Estimates, from a fitted model

# ML-estimated average volume per atom [Å^3]; ML-estimated Debye temperature [K]; ML-estimated shear modulus [GPa]; ML-estimated heat conductivity [W/(m K)]
Sn3Co2 (space group P4132): 18.0, 300, 56, 8.5
CsNdAs3H5O12 (space group Cc): 13.6, 290, 17.7, 1.34
TbZr14Ge9N17: 14.1, 480, 96, 13.6
Cu5.1Mg0.9Sn5 (space group C2/c): 18.4, 270, 37.1, 42.4
Hf2Si3: 16.3, 440, 100, 18.3
Na2NiZnO4: 10.4, 490, 56, 4.26
LiNiScF6: 11.4, 490, 40.8, 3.57
Y3MnBi5: 27, 160, 20.6, 7.6
AlB4Fe3: 8.7, 730, 119, 17.6
Ge2Rh: 15.9, 340, 60, 15.2
MgMn3B4: 9.2, 750, 127, 16.5
BaFe2(SO3)4: 13.7, 370, 26.2, 2.24
La0.99Pr0.01I3 (space group Cmcm): 39, 140, 11.9, 0.72
CoZrHg4O4F3: 15.7, 210, 25.8, 1.03
SrH8N2OF6: 9.3, 340, 11.9, 1.12
CsTiI3 (space group P63cm): 40, 110, 6.5, 0.494
Ba7As4Se13: 31, 180, 14.4, 0.72
Na8GeSb4: 30, 210, 10.6, 1.05
Al(SO4)Cl: 14.6, 430, 28.9, 3.45
Sr5Ru2O10: 14.3, 390, 51, 2.44
BeC2Se2O6F6: 13.8, 250, 10.6, 1.50
Cs4K4SnS12: 32, 170, 7.9, 0.60
CsErSnS4: 29, 190, 14.4, 0.93
H8C2TeS2N4Cl2: 13.8, 220, 6.1, 1.12
ZrIn0.9Pb0.1Au2 (space group Fm-3m): 18.9, 160, 27.3, 15.9
Ni5Zn8 (space group I-43m): 12.7, 380, 55, 68
BaCo2O4: 13.6, 340, 37.2, 3.88
H9OsN7Br2: 11.4, 220, 7.2, 1.84
Pr0.8Y1.2Mo3H2Se2O17 (space group P21/m): 13.4, 310, 24.7, 1.70
Dy2CuW2Mo2O14: 12.5, 370, 51, 2.31
Y3P4Au7: 18.9, 200, 32.6, 13.0
Cs4ZrSm2S7: 32, 190, 16.3, 0.68